Surrogate-model predictions

{"compound": "tetragonal Ta2Ni(110)/cubic Nb3Sn(111) interface", "method": "surrogate r2SCAN+rVV10", "work of separation [J/m2]": 4.54}
{"compound": "Co(0001) in contact with Ti5Si3(10−10)", "method": "surrogate r2SCAN+rVV10", "remark": "this method has passed no lab check, and failed one on pairs that react", "work of separation [J/m2]": 4.4}
{"compound": "cubic Y2C3(100)/cubic ErAs(100) interface", "method": "surrogate r2SCAN+rVV10", "work of separation [J/m2]": 1.52}
{"compound": "I41/amd HfSiO4(110) on I41/amd ZrSiO4(110)", "method": "surrogate r2SCAN+rVV10", "work of separation [J/m2]": 1.69}
{"compound": "cubic TiRu(100)/cubic SrMg(110) interface", "method": "surrogate r2SCAN+rVV10", "work of separation [J/m2]": 2.65}
{"compound": "hexagonal CdBr2(0001) [4H polytype]/tetragonal Pr2O2Te(101) interface", "method": "surrogate r2SCAN+rVV10", "work of separation [J/m2]": 0.3}
{"compound": "P4/mbm Hf3Si2(100) on Fd-3m C(100)", "method": "surrogate r2SCAN+rVV10", "remark": "this method failed a lab check: work of separation", "work of separation [J/m2]": 4.76}
{"compound": "In(101) in contact with LaGaO3(010)", "method": "surrogate r2SCAN+rVV10", "remark": "this method failed a lab check: a work of adhesion's change between two substrates", "work of separation [J/m2]": 1.59}
{"compound": "cubic YbPd(111)/cubic CuAu3(100) interface", "method": "surrogate r2SCAN+rVV10", "work of separation [J/m2]": 2.97}
{"compound": "tetragonal SrMoO4(001)/monoclinic ZrS3(001) interface", "method": "surrogate r2SCAN+rVV10", "work of separation [J/m2]": 0.26}
{"compound": "cubic BaMoO3(100)/cubic SrTl(111) interface", "method": "surrogate r2SCAN+rVV10", "work of separation [J/m2]": 2.02}
{"compound": "cubic Rb2PbCl6(111)/tetragonal HfO2(101) interface", "method": "surrogate r2SCAN+rVV10", "work of separation [J/m2]": 0.46}
{"compound": "rhombohedral NdAlO3(11-20)/rhombohedral GeTe(11-20) interface", "method": "surrogate r2SCAN+rVV10", "work of separation [J/m2]": 0.61}
{"compound": "cubic FeRh(100)/tetragonal Zr3Te(110) interface", "method": "surrogate r2SCAN+rVV10", "work of separation [J/m2]": 4.13}
{"compound": "Cmcm YSi(001) on P42/mnm TaO2(110)", "method": "surrogate r2SCAN+rVV10", "work of separation [J/m2]": 1.86}
{"compound": "cubic Co2MnSi(110)/tetragonal Zr3Te(110) interface", "method": "surrogate r2SCAN+rVV10", "work of separation [J/m2]": 3.85}
{"compound": "tetragonal Sn(110)/hexagonal Zn(0001) interface", "method": "surrogate r2SCAN+rVV10", "work of separation [J/m2]": 1.01}
{"compound": "orthorhombic AuSn4(010)/cubic Cu(100) interface", "method": "surrogate r2SCAN+rVV10", "work of separation [J/m2]": 2.09}
{"compound": "orthorhombic HfGeTe4(010)/cubic Li2S(110) interface", "method": "surrogate r2SCAN+rVV10", "work of separation [J/m2]": 0.28}
{"compound": "Ce(111) on PtSi(111) (MnP structure)", "method": "surrogate r2SCAN+rVV10", "remark": "this method has passed no lab check, and failed one on pairs that react", "work of separation [J/m2]": 3.2}
{"compound": "hexagonal Lu(0001)/trigonal IrGe4(0001) interface", "method": "surrogate r2SCAN+rVV10", "work of separation [J/m2]": 3.7}
{"compound": "Fm-3m ScAs(100) on Fm-3m K2Se(110)", "method": "surrogate r2SCAN+rVV10", "remark": "this method failed a lab check: work of separation", "work of separation [J/m2]": 0.54}
{"compound": "cubic Ag(110)/tetragonal Hf5Te4(110) interface", "method": "surrogate r2SCAN+rVV10", "work of separation [J/m2]": 1.27}
{"compound": "orthorhombic YSi(001)/cubic ThSe(100) interface", "method": "surrogate r2SCAN+rVV10", "work of separation [J/m2]": 1.16}